Machine-learning estimates for known or invented materials

We ran ML-DD-r²SCANH with spin-orbit coupling on Rb2SiAs2 in Ibam and found that its estimated E$_{gap}$ is 2.20 eV.
We ran ML-HSE06 on MgNiS$_{2}$ (101) in P-4m2, no. 115 (from the bulk band edges) and found that its ionisation energy is 6.55 eV.